Rough figures, taken from calculations and perturbed at random.

Next is the hexagonal CdSe(11-20)/tetragonal Ba$_4$Sb$_2$O(101) heterojunction, where approximate r2SCAN+rVV10 with HSE06 band edges puts the CBO (film − the substrate) at -1.48 eV.
Here the CBO (film − the substrate) for the perovskite KMgH$_3$(110)/rhombohedral GaF$_3$(10-14) heterojunction is given by approximate r2SCAN+rVV10 with HSE06 band edges as 1.10 eV.
The approximate r2SCAN+rVV10 with HSE06 band edges data give the CBO (film − the substrate) for the orthorhombic Sb$_2$S$_3$(100)/orthorhombic MoO$_3$(100) heterojunction as about 1.3 eV.
In the approximate r2SCAN+rVV10 with HSE06 band edges description of the tetragonal Zn$_3$P$_2$(001)/cubic CdS(100) heterojunction, the CBO (film − the substrate) is 0.17 eV.
Property: CBO (film − the substrate); system: the orthorhombic FeSe$_2$(101)/cubic Ge(110) heterojunction; approximate r2SCAN+rVV10 with HSE06 band edges value: 0.89 eV.
The approximate r2SCAN+rVV10 with HSE06 band edges CBO (film − the substrate) for the trigonal Si$_3$N$_4$(10-10)/orthorhombic YFeO$_3$(001) heterojunction is 3.82 eV.
The approximate r2SCAN+rVV10 with HSE06 band edges data give the CBO (film − the substrate) for the orthorhombic P(010)/monoclinic Y$_2$SiO$_5$(20-1) heterojunction as about -1.67 eV.
Result for the orthorhombic GeSe(100)/tetragonal AgInSe$_2$(110) heterojunction, approximate r2SCAN+rVV10 with HSE06 band edges level, CBO (film − the substrate): 1.06 eV.
Note that the approximate r2SCAN+rVV10 with HSE06 band edges CBO (film − the substrate) for the monoclinic YNbO$_4$(22-1)/wurtz-stannite Cu$_2$CdSiS$_4$(010) heterojunction is about -0.31 eV.
Our approximate r2SCAN+rVV10 with HSE06 band edges estimate of the CBO (film − the substrate) for the orthorhombic BaPbO$_3$(121)/tetragonal InGaSb$_2$(112) [zincblende (110)] heterojunction is about -1.14 eV.
The approximate r2SCAN+rVV10 with HSE06 band edges result for the CBO (film − the substrate) of the cubic SrF$_2$(111)/trigonal Ge$_2$As$_2$Te$_5$(0001) heterojunction is about 3.9 eV.
The approximate r2SCAN+rVV10 with HSE06 band edges result for the CBO (film − the substrate) of R-3m CdCN2(01-12) on P42/mnm GeO2(110) is about 1.03 eV.
Using approximate r2SCAN+rVV10 with HSE06 band edges, we find that the CBO (film − the substrate) for the tetragonal Ga$_2$AsP(100) [zincblende (110)]/cubic LaAlO$_3$(110) heterojunction is 0.58 eV.
